{"compound": "Ni(111) on NaF(001) (rock salt structure)", "method": "ML-r2SCAN+rVV10 with HSE06 band edges", "Φ_Bn [eV]": 4.0}
{"compound": "Au(111) on CaTiO3(100) (orthorhombic perovskite structure)", "method": "ML-r2SCAN+rVV10 with HSE06 band edges", "Φ_Bn [eV]": 0.7}
{"compound": "Cu(111) on CaWO4(112) (scheelite structure)", "method": "ML-r2SCAN+rVV10 with HSE06 band edges", "Φ_Bn [eV]": 1.4}
{"compound": "KCl(110) (rock salt structure) covered by Zr(0001)", "method": "ML-r2SCAN+rVV10 with HSE06 band edges", "Φ_Bn [eV]": 1.4}
{"compound": "SnO2(101) (rutile structure) covered by In(101)", "method": "ML-r2SCAN+rVV10 with HSE06 band edges", "Φ_Bn [eV]": -0.3}
{"compound": "CaF2(111) (fluorite structure) covered by Tl(0001)", "method": "ML-r2SCAN+rVV10 with HSE06 band edges", "Φ_Bn [eV]": 3.2}
{"compound": "MgF2(110) (rutile structure) covered by V(110)", "method": "ML-r2SCAN+rVV10 with HSE06 band edges", "Φ_Bn [eV]": 2.6}
{"compound": "Ta2O5(111) (B-type pentoxide structure) covered by NiAl(110)", "method": "ML-r2SCAN+rVV10 with HSE06 band edges", "Φ_Bn [eV]": 0.9}
{"compound": "AlF3(10−10) (rhombohedral trifluoride structure) covered by Sc(0001)", "method": "ML-r2SCAN+rVV10 with HSE06 band edges", "Φ_Bn [eV]": 2.9}
{"compound": "ThO2(111) (fluorite structure) covered by Pd(001)", "method": "ML-r2SCAN+rVV10 with HSE06 band edges", "Φ_Bn [eV]": 3.1}
{"compound": "LiTaO3(10−10) (lithium niobate structure) covered by Ag(111)", "method": "ML-r2SCAN+rVV10 with HSE06 band edges", "Φ_Bn [eV]": 1.5}
{"compound": "Hf-terminated SrHfO3(010) (orthorhombic perovskite structure) covered by Os(0001)", "method": "ML-r2SCAN+rVV10 with HSE06 band edges", "Φ_Bn [eV]": 2.7}
{"compound": "Nb2O5(111) (B-type pentoxide structure) covered by Ir(001)", "method": "ML-r2SCAN+rVV10 with HSE06 band edges", "Φ_Bn [eV]": 0.9}
{"compound": "V(110) on CaTiO3(001) (orthorhombic perovskite structure)", "method": "ML-r2SCAN+rVV10 with HSE06 band edges", "Φ_Bn [eV]": 0.0}
{"compound": "La2O3(0001) (A-type sesquioxide structure) covered by Sb(0001)", "method": "ML-r2SCAN+rVV10 with HSE06 band edges", "Φ_Bn [eV]": 3.1}
{"compound": "LaScO3(100) (orthorhombic perovskite structure) covered by Ba(110)", "method": "ML-r2SCAN+rVV10 with HSE06 band edges", "Φ_Bn [eV]": 1.3}
{"compound": "Pb-terminated PbTiO3(100) (tetragonal perovskite structure) covered by CoAl(110)", "method": "ML-r2SCAN+rVV10 with HSE06 band edges", "Φ_Bn [eV]": 1.1}
{"compound": "Al-terminated LiAlO2(101) (γ-LiAlO2 structure) covered by Pt(001)", "method": "ML-r2SCAN+rVV10 with HSE06 band edges", "Φ_Bn [eV]": 3.8}
{"compound": "HfGeO4(112) (scheelite structure) covered by Cr(110)", "method": "ML-r2SCAN+rVV10 with HSE06 band edges", "Φ_Bn [eV]": 2.2}
{"compound": "Nb2O5(111) (B-type pentoxide structure) covered by Tl(0001)", "method": "ML-r2SCAN+rVV10 with HSE06 band edges", "Φ_Bn [eV]": 0.5}
{"compound": "MoO3(100) (molybdite structure) covered by CuZn(110)", "method": "ML-r2SCAN+rVV10 with HSE06 band edges", "Φ_Bn [eV]": 0.4}
{"compound": "Ta(110) on LaPO4(001) (monazite structure)", "method": "ML-r2SCAN+rVV10 with HSE06 band edges", "Φ_Bn [eV]": 2.7}
{"compound": "Y2Si2O7(110) (thortveitite structure) covered by CuPd(110)", "method": "ML-r2SCAN+rVV10 with HSE06 band edges", "Φ_Bn [eV]": 2.9}
{"compound": "C(001) (diamond structure) covered by Mo(110)", "method": "ML-r2SCAN+rVV10 with HSE06 band edges", "Φ_Bn [eV]": 4.3}